Approximate values: calculated results with some random noise added.

The approximate r2SCAN+rVV10 value of the unrelaxed W_sep for WS₂ monolayer in contact with WSi₂(110) is about 0.51 J m⁻².
The approximate r2SCAN+rVV10 result for the unrelaxed W_sep of Bi₂Se₃ monolayer in contact with Bi(0001) is 0.79 J m⁻².
Going by approximate r²SCAN, the rigid work of separation for Al3Ni on amorphous ZrO2 (remark: a learned potential made the glass) should be 1.9 J m⁻².
The approximate r2SCAN+rVV10 result for the unrelaxed W_sep of WSe₂ monolayer in contact with IrO₂(110) is about 0.9 J m⁻².
The short answer is that the approximate r2SCAN+rVV10 unrelaxed W_sep for PbI₂ monolayer in contact with PtTe₂ is 0.19 J m⁻².
Based on approximate r2SCAN+rVV10, the unrelaxed W_sep for BiOBr monolayer in contact with Re(0001) is estimated at about 0.21 J m⁻².
The value we adopt for the approximate r2SCAN+rVV10 unrelaxed W_sep of Sb₂Te₃ monolayer in contact with Ga(010) is about 0.3 J m⁻².
For a system consisting of Ga3Mg on amorphous SiO2 (remark: a learned potential made the glass), the approximate r²SCAN rigid work of separation is 0.24 J m⁻².
Here the unrelaxed W_sep for monolayer WSe2 on V(100) (remark: the sheet didn't stay whole) is given by approximate r2SCAN+rVV10 as about 1.61 J m⁻².
Turning to the Ti₃Ta/a-Al₂O₃ interface (remark: a learned potential made the glass), the approximate r²SCAN rigid work of separation amounts to 3.8 J m⁻².
With exchange and correlation described by approximate r2SCAN+rVV10, the unrelaxed W_sep for antimonene monolayer in contact with Mg(101̄0) (remark: the sheet didn't stay whole) is 1.3 J m⁻².
